Crystal	Space group	Case	Functional	Remark	Result
tetragonal KNa₂BN₂	I4/mmm	-	ML-HSE06 hybrid DFT	-	predicted band gap E_g 3.14 eV
monoclinic Ba₂PtP₂	C2/m	v_Pt⁰ defect, Pt-rich conditions	ML-r2SCAN meta-GGA	-	energy of formation 2.01 eV
amorphous 52.5Nb₂O₅·36.1ZrO₂·11.5Lu₂O₃	-	-	ML-r2SCAN+rVV10	a learned potential made the glass	Young modulus 87 GPa
YNi3 on Si(001)	-	-	ML-r2SCAN with HSE06 band edges	this method failed a lab check	Schottky barrier to the conduction band 0.30 eV